At the ML-r²SCAN+U and HSE06 level, hexagonal CaSc2Te6O15 [P6_3/mmc, #194] shows an electronic permittivity of 4.13.
According to ML-r²SCAN+U+rVV10 and HSE06, monoclinic KMo2O2F7 [Pm, #6] has an electronic permittivity of 2.75.
According to ML-DFT (r2SCAN), tetragonal RbNa5(PO4)2 [P-4m2, #115] has an electronic permittivity of 2.29.
According to ML-DFT (r2SCAN), tetragonal Zn2AuAlS4 [I-42m, #121] has an electronic permittivity by r2SCAN of 6.02.